Compound	Symmetry	Method	Result
B$_2$C$_2$Fe	Pnnm	ML-r2SCAN + spin-orbit coupling	valence-band spin-splitting strength α$_v$ 0.000 eV Å
Ge$_3$S$_2$Te	P3m1	ML-r2SCAN+rVV10	effective hole mass parallel to the ab plane 0.4 mₑ